Rough figures, taken from calculations and perturbed at random

approximate HSE06 predicts that the Te_Si-O_i complex in silicon has a ε(+1/0) above the valence band maximum of 0.88 eV.